Formula; Symmetry; Functional; r2SCAN gap without SOC [eV]
Na3Lu(BO3)2; P21/c; ML-r²SCAN; 4.3
AlGaSbAs; P-4m2; ML-r²SCAN; 0.7
Cs2Na2CeO4; C2/m; ML-r²SCAN; 2.4
Ag3NbSe3S; R3m; ML-r²SCAN; 1.6
La2SF4; P42/mnm; ML-r²SCAN; 4.2
RbKH2Br4; I422; ML-r²SCAN; 5.2
RbLaTe5; P31c; ML-r²SCAN; 0.6
K6HBr5; C2/m; ML-r²SCAN; 4.5